Surrogate-model predictions.

We ran ML-r2SCAN+rVV10 on amorphous In48Hf34Ga18 oxide (remark: a learned potential made the glass) and found that its elastic modulus is 119 GPa.

We ran ML-r2SCAN+rVV10 on Pd$_{90}$Si$_{10}$ amorphous alloy (2.062 g/cm3) (remark: a learned potential made the glass) and found that its elastic modulus is 83 GPa.

We ran ML-r2SCAN+rVV10 on amorphous Cu6Ge8In86 (remark: a learned potential made the glass) and found that its elastic modulus is 40 GPa.

When a-Ge$_{30}$Zr$_{13}$Te$_{57}$ is calculated with ML-r2SCAN+rVV10 (remark: a learned potential made the glass), the elastic modulus is 28 GPa.

We ran ML-r2SCAN+rVV10 on amorphous 83.9ZrO$_2$–7.5Ga$_2$O$_3$–8.6GeO$_2$ (mol%) (remark: a learned potential made the glass) and found that its elastic modulus is 132 GPa.

When a-Hf$_{0.57}$Si$_{0.38}$La$_{0.05}$O$_{1.64}$N$_{0.224}$ is calculated with ML-r2SCAN+rVV10 (remark: a learned potential made the glass), the elastic modulus is 118 GPa.

We ran ML-r2SCAN+rVV10 on amorphous Ti59Te41 oxide (remark: a learned potential made the glass) and found that its elastic modulus is 73 GPa.

We ran ML-r2SCAN+rVV10 on amorphous 78Ta$_2$O$_5$–12Al$_2$O$_3$–10Y$_2$O$_3$ (mol%) (remark: a learned potential made the glass) and found that its elastic modulus is 94 GPa.

When amorphous Hf68Ta28Ba4 oxide is calculated with ML-r2SCAN+rVV10 (remark: a learned potential made the glass), the elastic modulus is 128 GPa.

When amorphous 71HfO$_2$–29MgO (mol%) is calculated with ML-r2SCAN+rVV10 (remark: a learned potential made the glass), the elastic modulus is 146 GPa.

When amorphous 51.8SnO$_2$–20.5In$_2$O$_3$–14.5HfO$_2$–13.3ZnO (mol%) is calculated with ML-r2SCAN+rVV10 (remark: a learned potential made the glass), the elastic modulus is 120 GPa.

We ran ML-r2SCAN on amorphous Fe88Ta7Pb5 (remark: a learned potential made the glass; the modulus is about 15% above a fully relaxed glass's) and found that its elastic modulus is 130 GPa.

When a-Sb$_{29}$As$_9$S$_{49}$Ge$_{13}$ is calculated with ML-r2SCAN+rVV10 (remark: a learned potential made the glass), the elastic modulus is 22 GPa.

We ran ML-r2SCAN+rVV10 on amorphous 52.7Nb$_2$O$_5$–26TiO$_2$–21.4PbO (mol%) (remark: a learned potential made the glass) and found that its elastic modulus is 65 GPa.

When Fe$_{61}$B$_{17}$Sc$_{22}$ amorphous alloy is calculated with ML-r2SCAN (remark: a learned potential made the glass; the modulus is about 15% above a fully relaxed glass's), the elastic modulus is 117 GPa.

We ran ML-r2SCAN+rVV10 on amorphous 37.9B$_2$O$_3$–62.1SnO$_2$ (mol%) (remark: a learned potential made the glass) and found that its elastic modulus is 78 GPa.